Surrogate-model predictions

compound	space group	system	theory	result
diamond cubic Si	Fd-3m	Mo on Si's site next to Pt on Si's site	estimated DFT-HSE06	pair binding energy (positive if bound) for Mo$_{\mathrm{Si}}$ (q = +2) + Pt$_{\mathrm{Si}}$ (q = 0) -> (Mo$_{\mathrm{Si}}$-Pt$_{\mathrm{Si}}$) (q = +2) 0.83 eV
β-gallium(III) oxide	-	(Mg$_{\mathrm{Ga}}$–Sr$_{\mathrm{Ga}}$) defect complex	ML-predicted DFT-HSE06	pair binding energy (positive if bound) for neutral pair from neutral constituents 0.64 eV
monoclinic hafnia	#14	(Be$_{\mathrm{i}}$–Li$_{\mathrm{i}}$) defect complex	ML-predicted DFT-HSE06	pair binding energy (positive if bound) for Be$_{\mathrm{i}}$ (q = 0) + Li$_{\mathrm{i}}$ (q = +1) -> (Be$_{\mathrm{i}}$-Li$_{\mathrm{i}}$) (q = +1) 0.25 eV
carbon	#227	(B$_{\mathrm{C}}$–In$_{\mathrm{C}}$) defect complex	estimated DFT-HSE06	pair binding energy (positive if bound) for E$_{F}$ = E$_{v}$ + E$_{g}$/2 -1 eV
bixbyite indium(III) oxide	-	(Be$_{\mathrm{In}}$–Hf$_{\mathrm{In}}$) defect complex	ML-estimated DFT-HSE06	pair binding energy (positive if bound) for Fermi level at the host's own trapped hole's level -0.54 eV
rhombohedral LAO	#167	(Ge$_{\mathrm{Al}}$–C$_{\mathrm{i}}$) defect complex	ML-estimated DFT-HSE06	pair binding energy (positive if bound) for Ge$_{\mathrm{Al}}$ (q = +1) + C$_{\mathrm{i}}$ (q = 0) -> (Ge$_{\mathrm{Al}}$-C$_{\mathrm{i}}$) (q = +1) 0.13 eV
zircon-type hafnium silicate	-	(B$_{\mathrm{Si}}$–Ge$_{\mathrm{Si}}$) defect complex	ML-DFT-HSE06	pair binding energy (positive if bound) for B$_{\mathrm{Si}}$ (q = -1) + Ge$_{\mathrm{Si}}$ (q = 0) -> (B$_{\mathrm{Si}}$-Ge$_{\mathrm{Si}}$) (q = -1) 0.1 eV
4H-silicon carbide	#186	(Sc$_{\mathrm{Si}}$–N$_{\mathrm{i}}$) defect complex	ML-predicted DFT-HSE06	pair binding energy (positive if bound) for Sc$_{\mathrm{Si}}$ (q = -1) + N$_{\mathrm{i}}$ (q = 0) -> (Sc$_{\mathrm{Si}}$-N$_{\mathrm{i}}$) (q = -1) 0.58 eV
wurtzite AlN	P63mc	Cd on Al's site next to Se on N's site	ML-DFT-HSE06	pair binding energy (positive if bound) for Cd$_{\mathrm{Al}}$ (q = +1) + Se$_{\mathrm{N}}$ (q = +1) -> (Cd$_{\mathrm{Al}}$-Se$_{\mathrm{N}}$) (q = +2) 1.35 eV
low quartz (silica)	-	(Sc$_{\mathrm{Si}}$–Li$_{\mathrm{i}}$) defect complex	ML-DFT-HSE06	pair binding energy (positive if bound) for neutral pair from neutral constituents 7.43 eV
wurtzite beryllium oxide	-	(Li$_{\mathrm{i}}$–N$_{\mathrm{i}}$) defect complex	ML-DFT-HSE06	pair binding energy (positive if bound) for neutral pair from neutral constituents 6.32 eV
zinc-blende aluminum arsenide	#216	(V$_{\mathrm{As}}$–V$_{\mathrm{As}}$) defect complex	ML-predicted DFT-HSE06	pair binding energy (positive if bound) for V$_{\mathrm{As}}$ (q = -1) + V$_{\mathrm{As}}$ (q = -1) -> (V$_{\mathrm{As}}$-V$_{\mathrm{As}}$) (q = -2) 0.57 eV